Compound & Symmetry & System & Method & Result \\
\hline
orthorhombic Pd$_{3}$Te$_{2}$(010) on a NiAs-type rhodium monotelluride (10-10) substrate & - & - & ML-r2SCAN+rVV10 & shortest distance across 2.61 Å \\
NiSPtO$_{4}$ & Imma, no. 74 & 300 K & ML-r2SCAN & lattice thermal conductivity in 100 nm grains 5.8 W/(m K) \\
IrAg$_{3}$Cd$_{6}$Al$_{3}$Ta$_{2}$ & I4/mmm, no. 139 & - & ML-r2SCAN & colour CIELAB (L*) 79.2 \\
P2Rh2Pt & R-3 & - & ML-r2SCAN & least unscreened plasma energy over polarisations 3.20 eV \\
C$_{21}$H$_{14}$BrClCo$_{2}$ & P-1, no. 2 & - & ML-r2SCAN + spin-orbit coupling & valence spin splitting 0.00 meV \\
Si$_{4}$C$_{3}$As & P6$_{3}$/mmc, no. 194 & - & ML-r2SCAN & bulk over shear modulus 1.35 \\
NpPbK$_{2}$Se$_{4}$ & P2/m, no. 10 & - & ML-r2SCAN+rVV10 & volume 30.2 Å³ per atom \\
La$_{4}$Si$_{2}$O$_{7}$Se$_{3}$ & I4$_{1}$/amd, no. 141 & - & ML-r2SCAN shifted to the HSE06 gap & refractive index at 589 nm (across c) 2.32 \\
Mn$_{2}$IrTi$_{8}$ & C2/m, no. 12 & - & ML-r2SCAN & interband ε2 (0.5 eV) 59 \\
ZrAg$_{2}$Rb$_{2}$TeS$_{3}$ & P1, no. 1 & - & ML-r2SCAN+rVV10 shifted to the HSE06 gap & refractive index at long wavelengths 2.27 \\
AuNiGaO$_{4}$ & Imma, no. 74 & - & ML-r2SCAN and HSE06 & electronic polarisability 11.4 Å³ per formula unit \\
Nb$_{2}$Ag$_{2}$S$_{5}$ & Pnma, no. 62 & - & ML-r2SCAN, of the electrons alone, at long wavelengths & refractive index 3.54 \\